Estimates for ideal, clean interfaces

formula; method; remark; work of separation W_sep [J m-2]
MnPt(101)/Nb2O5(100) junction; estimated r2SCAN+rVV10; this method failed a lab check: work of separation; 1.4
CuBSe2(110)/LiBr(100) junction; estimated r2SCAN+rVV10; -; 0.22
GdScO3(100)/GaP(110) junction; estimated r2SCAN+rVV10; -; 1.43
La(111) on Ta2C(01−12) (anti-CdI2 structure); estimated r2SCAN+rVV10; this method has passed no lab check, and failed one on pairs that react; 3
Ho(10-10)/FePt(101) junction; estimated r2SCAN+rVV10; -; 3.76
YMg(100)/Cu3NbSe4(100) junction; estimated r2SCAN+rVV10; this method failed a lab check: work of separation; 2.21
cubic C(100)/Lu2Si2O7(110) junction; estimated r2SCAN+rVV10; -; 1.19
ScPt3(100)/β-Co(111) junction; estimated r2SCAN+rVV10; -; 3.85
HfTe5(010)/LaAsTe(101) junction; estimated r2SCAN+rVV10; this method failed a lab check: work of separation; 0.47
YMg(100)/HoN(100) junction; estimated r2SCAN+rVV10; this method failed a lab check: work of separation; 1.99
DyH2(111)/Zr3AlN(010) junction; estimated r2SCAN+rVV10; -; 1.96
PtAl(111)/Nd(0001) junction; estimated r2SCAN+rVV10; -; 3.29
V3Sn(111)/Bi2Ir2O7(111) junction; estimated r2SCAN+rVV10; -; 4.17
RbIO3(11-20)/Y3GaO6(110) junction; estimated r2SCAN+rVV10; -; 0.79
Cu6Sn5(100)/BaTe(100) junction; estimated r2SCAN+rVV10; this method failed a lab check: work of separation; 0.76
Cr5B3(001)/Zr3Te(110) junction; estimated r2SCAN+rVV10; -; 4.85